Estimated by a model fitted to DFT

Within surrogate r2SCAN+rVV10, the D0a Cu$_3$Al (021)/hexagonal V$_2$AlC (0001) interface is found to have a W$_{sep}$ of 4.25 J/m².
Within surrogate r2SCAN+rVV10, the tetragonal Rb$_2$HgO$_2$ (001)/cubic ZrOS (100) interface is found to have a W$_{sep}$ of 1.24 J/m².
Within surrogate r2SCAN+rVV10, the A15 Cr$_3$Si (110)/trigonal Co$_2$AlSi$_2$ (01$\bar{1}$1) interface is found to have a W$_{sep}$ of 4.83 J/m².
the tetragonal Ta$_4$N$_5$ (100)/cubic TaC (100) interface was studied in surrogate r2SCAN+rVV10, where its W$_{sep}$ equals 2.34 J/m².
the tetragonal TaAs (103)/orthorhombic Pd$_7$Se$_4$ (100) interface was studied in surrogate r2SCAN+rVV10, where its W$_{sep}$ equals 2.09 J/m².
Within surrogate r2SCAN+rVV10, Os (0001) on MoSi-terminated Mo$_3$Si (001) (remark: this method has passed no lab check, and failed one on pairs that react) is found to have a W$_{sep}$ of 4.93 J/m².
Within surrogate r2SCAN+rVV10, the hexagonal PdTe (0001)/rhombohedral Zr$_3$O (0001) interface is found to have a W$_{sep}$ of 3.47 J/m².
Within surrogate r2SCAN+rVV10, the rhombohedral AgScO$_2$ (01$\bar{1}$2)/cubic GaN (110) interface is found to have a W$_{sep}$ of 1.67 J/m².
Within surrogate r2SCAN+rVV10, the monoclinic Hf$_2$Te (001)/hexagonal Nd (0001) interface is found to have a W$_{sep}$ of 1.67 J/m².
Within surrogate r2SCAN+rVV10, the Cu3Au-type VIr$_3$ (110)/cubic TiC (100) interface is found to have a W$_{sep}$ of 3.62 J/m².
Pt (001) on TaN-terminated Ta$_2$N (11$\bar{2}$1) was studied in surrogate r2SCAN+rVV10 (remark: this method has passed no lab check, and failed one on pairs that react), where its W$_{sep}$ equals 5.37 J/m².
the cotunnite-type BaH$_2$ (001)/cubic KMgF$_3$ (100) interface was studied in surrogate r2SCAN+rVV10, where its W$_{sep}$ equals 0.79 J/m².